| Compound | Space group | Case | Method | Remark | Result |
|---|---|---|---|---|---|
| Sr3PuN4 | Fmm2 | point defect V_Sr | ML-HSE06 | further charges may be stable | charge-state transition level (+/0) referenced to the VBM 0.47 eV |
| F-43m ZnS(110) with a Cmcm La3TaO7(001) overlayer | - | - | ML-r²SCAN+rVV10 with HSE06 band edges | - | valence band offset Ev(La3TaO7) − Ev(ZnS) -1.35 eV |
| ReO3F | P2/c | - | ML-DD-RSH-CAM | - | estimated band-gap energy 6.71 eV |
| La2TbW3N9 | R3c | calculated at 300 K | ML-r²SCAN | - | kL (no isotope scattering) 3.8 W/m·K |